tetragonal MgSb₂S₄ [P4₂/mbc], Sᵢ, defect formation energy minimized over growth conditions by ML-r²SCAN with HSE06 band edges (remark: further charges may be stable) → ΔEf(q = +2) with the Fermi energy at the VBM -0.08 eV
tetragonal SiS₂ [I4₁/acd], S(Si) by ML-hybrid DFT (HSE06) (remark: further charges may be stable) → trap depth Ec − Et (1+/0) 2.81 eV
tetragonal Hg₃CdZn₄Se₈ (mercury cadmium zinc selenide) [P-4], (101) surface by ML-r²SCAN+rVV10 → energy of occupied surface states above the valence band maximum 0.493 eV
cubic YRh₂Sn intermetallic [Fm-3m] by ML-DFT (r2SCAN) → reflectance (λ = 550 nm) 43.3 %